Estimates for ideal, clean interfaces

C2/c Pd5B2(100) on Pnma LaRhO3(110)
functional: surrogate r2SCAN+rVV10
remark: this method failed a lab check: work of separation
separation work: 2.4 J/m2

Sb₂TeSe₂(0001) (R3m) with a HfO₂(100) (P4₂/nmc) overlayer
functional: surrogate r2SCAN+rVV10
separation work: 0.5 J/m2

CdCN₂(01-12) (R-3m) with a Pd₃S(001) (Cmcm) overlayer
functional: surrogate r2SCAN+rVV10
remark: this method failed a lab check: work of separation
separation work: 1.2 J/m2

Ir(001) bonded to Ti-terminated Ti₂GaC(0001)
functional: surrogate r2SCAN+rVV10
remark: this method has passed no lab check, and failed one on pairs that react
ideal work of separation (W_sep): 6.9 J/m2

Pmn21 Cu2CdSiS4(010) on R-3m RbNdS2(0001)
functional: surrogate r2SCAN+rVV10
separation work: 0.3 J/m2

Te₂SO₇(010) (Pmn2₁) with an Ir(100) (Fm-3m) overlayer
functional: surrogate r2SCAN+rVV10
remark: this method failed a lab check: work of separation
separation work: 0.6 J/m2

CoS₂(100) (Pa-3) with a Co₂FeAl(110) (Fm-3m) overlayer
functional: surrogate r2SCAN+rVV10
separation work: 2.4 J/m2

BaTiO₃(100) (Amm2) with a LaZn(110) (Pm-3m) overlayer
functional: surrogate r2SCAN+rVV10
remark: this method failed a lab check: work of separation
separation work: 2.7 J/m2

Zr₂Si(101) (I4/mcm) with a Na(110) (Im-3m) overlayer
functional: surrogate r2SCAN+rVV10
separation work: 1.1 J/m2

LaNi₂(100) (Fd-3m) with a Ti(0001) (P6₃/mmc) overlayer
functional: surrogate r2SCAN+rVV10
separation work: 3.7 J/m2

P63/mmc Ta3AlC2(0001) on Pm-3m ScRh3(111)
functional: surrogate r2SCAN+rVV10
separation work: 5.2 J/m2

I4/mcm Pt3Ge(112) on R-3c LaCuO3(11-20)
functional: surrogate r2SCAN+rVV10
separation work: 2.3 J/m2

P63/mmc NbSe2(0001) on Fd-3m Ge(111)
functional: surrogate r2SCAN+rVV10
remark: this method failed a lab check: work of separation
separation work: 1 J/m2

Mg₃Nb₆O₁₁(0001) (P-3m1) with a NiPS₃(001) (C2/m) overlayer
functional: surrogate r2SCAN+rVV10
separation work: 1.1 J/m2

Nb₃Te(110) (Pm-3n) with a Mo₃B₂(110) (P4/mbm) overlayer
functional: surrogate r2SCAN+rVV10
separation work: 6.3 J/m2

I41md TaAs(103) on Fm-3m SrTe(100)
functional: surrogate r2SCAN+rVV10
remark: this method failed a lab check: work of separation
separation work: 0.5 J/m2

MgTe₂(100) (Pa-3) with a PdCu₃(100) (Pm-3m) overlayer
functional: surrogate r2SCAN+rVV10
remark: this method failed a lab check: work of separation
separation work: 1.4 J/m2

Sb(0001) bonded to LaAlO₃(10−14)
functional: surrogate r2SCAN+rVV10
remark: this method failed a lab check: a work of adhesion's change between two substrates
ideal work of separation (W_sep): 0.4 J/m2

CsICl₂(01-12) (R-3m) with a Xe(110) (Fm-3m) overlayer
functional: surrogate r2SCAN+rVV10
separation work: 0.1 J/m2

ZnPtF₆(01-12) (R-3) with a ZnSnF₆(01-12) (R-3) overlayer
functional: surrogate r2SCAN+rVV10
separation work: 1 J/m2

BaMg₂Bi₂(10-11) (P-3m1) with an AgCu₂PS₄(010) (Pmn2₁) overlayer
functional: surrogate r2SCAN+rVV10
separation work: 0.5 J/m2

WSi₂(101) (I4/mmm) with a Li(110) (Im-3m) overlayer
functional: surrogate r2SCAN+rVV10
separation work: 2.3 J/m2

OsSi(100) (P2₁3) with a GaBO₃(10-14) (R-3c) overlayer
functional: surrogate r2SCAN+rVV10
separation work: 1.4 J/m2

IrF₃(10-14) (R-3c) with a TiGa₃(112) (I4/mmm) overlayer
functional: surrogate r2SCAN+rVV10
remark: this method failed a lab check: work of separation
separation work: 3.1 J/m2